Surrogate-model predictions

formula	method	remark	result
Cu3Au(111)–WSi2(101) (molybdenum disilicide structure) interface	ML-r2SCAN+rVV10	this method has passed no lab check, and failed one on pairs that react	work of interfacial separation per unit area 3.07 J m-2
BeSe(110) with a VIr3(110) overlayer	ML-r2SCAN+rVV10	this method failed a lab check: work of separation	interface separation energy 2.09 J m-2
TiRu(110) with an Ag(110) overlayer	ML-r2SCAN+rVV10	-	interface separation energy 2.66 J m-2
Pd(001)–CaSnO3(001) (orthorhombic perovskite structure) interface	ML-r2SCAN+rVV10	this method failed a lab check: a work of adhesion's change between two substrates	work of interfacial separation per unit area 1.59 J m-2